| Crystal | Symmetry | Theory | Average interband contribution to Im(ε) in the 800–2500 nm range |
|---|---|---|---|
| monoclinic AuPtScSi | C2/m | ML-r2SCAN | 25.6 |